Estimates from a network trained on simulations

| Compound | Symmetry | Case | Functional | Remark | Result |
|---|---|---|---|---|---|
| R-3m Al4C3(0001)/I-42d SiO2(001) stack | - | - | ML-r2SCAN+rVV10 | this method failed a lab check | work of separation per unit area 1.56 J/m2 |
| PdNi5 | P4/mmm | - | ML-DFT (r2SCAN) | - | ΔH_f 0.04 eV per atom |
| Ho4Ni3O9(100) slab | Pnma, #62 | - | ML-DFT (r2SCAN) | 4f levels left out | ionization potential (IP) 4.81 eV |
| MgTiN2 | Pmc21, #26 | - | ML-hybrid DFT (HSE06) | - | predicted band-gap energy 2.62 eV |
| Y8BeAl3Pt8(101) slab | Pmmn, #59 | - | an ML model of the study of adsorption in HSE06 (starting from r2SCAN's structures) | - | HSE06 ΔE_ads(H) -0.86 eV |
| Cu2Hg3S4 | P21/c | Ni on Cu's site | ML-hybrid DFT (HSE06) | further charges may be stable | acceptor level (0/-) above E_v 1.35 eV |
| glassy Ge10Sb25Te14Se51 (at.%) | - | - | ML-r2SCAN+rVV10 | a learned potential made the glass | formation energy per atom -0.14 eV per atom |
| glassy Ga4Ge7Te89 (at.%) | - | - | an ML model of a learned potential | - | density 5.63 g/cc |
| Y3IrO6 | R-3 | N on O's site | ML-hybrid DFT (HSE06) | further charges may be stable | acceptor level (0/-) above E_v 0.87 eV |
| glassy Si0.69Al0.31O1.68N0.11 | - | - | ML-r2SCAN+rVV10 | a learned potential made the glass | formation energy per atom -2.87 eV per atom |
| YNi5 on a F-terminated diamond(100) substrate | - | - | ML-r2SCAN with HSE06 band edges | this method failed a lab check | electron injection barrier 0.69 eV |
| rock salt-structured LiF(001) with a Tl(0001) overlayer | - | - | ML-r2SCAN+rVV10 | this method failed a lab check | interface separation energy 0.26 J/m2 |